These calculated values have been blurred a little, so none is exact.

Q: What is the approximate r2SCAN (VASP, on a learned potential's structure, cutoff ev: 450, mesh ang: 32) segregation energy per defect for a Σ5 (310) grain boundary in iridium with sulfur replacing the host atom at the spacious site? A: about -2.10 eV.
[approximate DFT-r2SCAN] The segregation energy per defect for a Σ11(113) grain boundary in Rh with S in hole 1 is -0.68 eV.
[approximate DFT-r2SCAN] The segregation energy per defect for the Co Σ5(100) twist GB with interstitial F at site 3 and with C and B substituted at the loose and tight sites respectively is -0.99 eV.
This section concerns the Σ17(530) GB of Mo with C inserted in cavity 2, whose segregation energy per defect in approximate r2SCAN (VASP, on a learned potential's structure, cutoff ev: 450, mesh ang: 32, semicore: True) is -2.3 eV.
For a Σ9(114) tungsten bicrystal with oxygen occupying grain-boundary interstice 1, approximate HSE06 (Ansatz, on a learned potential's structure, coarse mesh) gives the segregation energy per defect as about -1.7 eV.
Turning to a Σ11(113) grain boundary in rhodium with silicon occupying interstitial position 1, the approximate DFT-r2SCAN segregation energy per defect amounts to about -0.5 eV.
